Crystal, Space group, Method, ΔE_f [eV atom⁻¹]
La7Al2Si4Ni3Ru6, "Cmmm, No. 65", ML-DFT-r2SCAN, -0.68
Mg2MnBaO6 (magnesium manganese barium oxide), "P21/m, No. 11", ML-r²SCAN+U, -2.39
Rh2AuSi2, R3m, ML-DFT-r2SCAN, -0.59
TiSbS2, "R-3m, No. 166", ML-DFT-r2SCAN, -1.04
NbPd2Pt, I-4m2, ML-DFT-r2SCAN, -0.56
Ru5Ga3, Cmmm, ML-DFT-r2SCAN, -0.13
La4Au2O (lanthanum gold oxide), "Fd-3m, No. 227", ML-r²SCAN+rVV10, -1.36
SrAcLaSnO, "P-62m, No. 189", ML-r²SCAN+rVV10, -1.61
Na2BeSc2O5 (sodium beryllium scandium oxide), "P21, No. 4", ML-DFT-r2SCAN, -3.02
NiIn2O5 (nickel indium oxide), "P-1, No. 2", ML-r²SCAN+U, -1.39
ordered Sr2Mg0.5Zn0.5FeO6, "P4mm, No. 99", ML-r²SCAN+U, -2.15
Y-Zr-Al-Au compound YZr6Al9Au, "P21, No. 4", ML-DFT-r2SCAN, -0.56